Estimates, from a fitted model

# ML-estimated band gap [eV]; ML-estimated melting temperature [kelvin]
MnSn2(CN)6 3.76 610
Al4SnS7 3.38 1288
Cd0.96Mg0.04Se 1.87 1436
MnAgBiS3 1.11 1107
Dy(GaS2)3 2.77 1348
Sr2NdClO4 3.12 1894
K2NaN 1.02 641
GdFe0.85Co0.15O3 2.04 1976
Cs2SnCl3Br3 3.52 773
CaTi0.75Ru0.25O3 1.67 1959
Na0.99Cs0.01Br 7.00 1005
Nd4CoSe6O 1.19 1644
PrSeF 2.27 1867
Ge2Se3 (Pnma) 1.80 794
Al0.2In0.8Sb 0.55 876
ErBiW2Se9 0.94 1197
LiBSe2 3.42 1029
K2Pt3S4 (Fmmm) 1.84 1168
NiGa2Se4 1.17 1215
In2Se2.4S0.6 1.73 1169
PrNdNiO4 (I4/mmm) 3.10 2128
Ba3WBr2O5 4.13 1566
O0.6Se0.4 3.82 544
Ru0.8Ir0.2O2 0.48 1727